Predictions of a model fitted to DFT (not first-principles results)

| compound | space group | case | theory | remark | result |
|---|---|---|---|---|---|
| orthorhombic In<sub>2</sub>BaSe<sub>4</sub> | No. 62 | neutral barium vacancy (VBa), Ba-rich | ML-r2SCAN+rVV10 | - | defect formation energy 6.57 eV |
| cubic V<sub>3</sub>Ru | No. 225 | vanadium vacancy diffusion, path: the easiest | ML-r2SCAN on a learned potential's paths | - | migration barrier E<sub>m</sub> 0.96 eV |
| Al0.0625Ga0.9375N/In0.0625Al0.9375N on AlN(0001) | - | - | ML-HSE06 with spin–orbit coupling | this method failed a lab check | ΔE<sub>v</sub> (Al<sub>0.0625</sub>Ga<sub>0.9375</sub>N relative to In<sub>0.0625</sub>Al<sub>0.9375</sub>N) 0.68 eV |
| rhombohedral cobalt metagermanate | No. 148 | (01-12) surface | ML-RPBE | - | RPBE-calculated adsorption energy E<sub>ads</sub> for CO -0.47 eV |